1. KNiH3 (Pm-3m, no. 221): ML-r²SCAN (remark: without LO-TO splitting) highest phonon wavenumber at q = 0 (without LO–TO splitting) 1350 cm^-1
2. In2PN (102) (I-42d, no. 122): ML-r²SCAN IP 5.29 eV
3. Rb3Zn2MnF9 (C2/m, no. 12): ML-r²SCAN+U CBM effective mass 0.49 m_0
4. Si3Cr deposited on ZrO2: ML-r²SCAN (remark: a learned potential made the glass) unrelaxed work of separation 1.77 J/m^2